Estimates, from a fitted model

# ML-estimated fundamental gap [electron volts]; ML-estimated atomic volume [Å³]; ML-estimated bulk modulus [GPa]; ML-estimated highest phonon frequency [cm^-1]; ML-estimated melting point [K]
H4AuC2S1.97Bi0.03N3, 2.67, 13.91, 11.2, 3631, 452
Pb0.94Sn0.2Se0.8O0.06 (Fm-3m, #225), 0.27, 28.5, 48.1, 124, 1015
Y(InS2)3, 1.27, 22.1, 69, 344, 1329
Ba1.94Sr0.06MgSb2, 0.92, 36.5, 31.7, 228, 1427
Rb4GeAs0.8P3.2Se12, 1.88, 30.3, 15.3, 477, 777
BeSiAg2Se4, 2.77, 21.9, 62, 511, 1112
SrLi5BeP3, 2.04, 16.40, 44.7, 604, 1403
Y2SeO2, 3.69, 17.14, 114, 443, 2341
Sc0.99As0.01TlS2, 1.48, 22.9, 54, 337, 1509
Sr2CdWO5.82S0.18, 3.28, 13.82, 126, 842, 1914
Cs4BiAs3S7, 1.72, 31.8, 17.1, 412, 880
Tb0.01Eu0.01Gd0.98Y0.05Al0.95O3 (Pnma, #62), 7.03, 10.55, 199, 750, 2229
Bi9Se4.5Te1.5O7.5, 0.62, 21.0, 65, 427, 1063
Cs2VAs2S8, 1.56, 27.9, 16.0, 510, 819
Cd0.49Hg0.51S, 1.60, 25.0, 55, 311, 1252
KCd0.1Hg0.9As, 0.12, 29.2, 30.6, 194, 865
Ba3Mo0.9W0.1O5Cl2, 3.81, 20.8, 41.8, 920, 1458
Bi3BrO11Se2, 3.42, 15.27, 68, 870, 997
BaHfGe3O9, 5.16, 15.14, 100, 925, 1845
AgSiTaO5, 3.87, 12.48, 112, 1149, 1582
Al2Li2SiS6, 4.43, 20.4, 35.8, 584, 1226
HfAsI, 0.88, 29.0, 30.5, 242, 1584
Nd3GaAl4O12, 5.78, 11.66, 171, 835, 1942
Y4Se3O4, 1.86, 18.01, 91, 520, 1864
Hg0.25Zn0.75S, 2.41, 21.0, 72, 344, 1522
Rb3Tl2Br3F8, 3.34, 23.0, 18.9, 463, 602
Sr2Zn0.2Mg0.8Si2O7, 6.88, 13.82, 104, 1025, 1892
HfSi0.6Ge0.4O4 (I41/amd, #141), 6.98, 10.93, 244, 985, 2126
K10Cd4Ge4S17, 3.08, 26.4, 24.6, 413, 1094
MgTe0.9Se0.1, 3.34, 32.0, 40.3, 283, 1434
Cs3Pd0.1B0.9P2, 1.85, 36.2, 15.3, 1027, 891
ZnC2N2O2, 4.98, 12.79, 32.9, 2095, 704